Surrogate-model predictions

compound & functional & remark & result \\
\hline
Ti$_4$O$_5$(101)/B$_6$As(10-11) junction & ML-predicted r2SCAN+rVV10 & this method failed a lab check: work of separation & work of interfacial separation 3.5 J m-2 \\
Mg(0001)/rock salt-structured CaO(001) & ML-predicted r2SCAN+rVV10 & this method failed a lab check: a work of adhesion's change between two substrates & work of separation (WoS) 0.5 J m-2 \\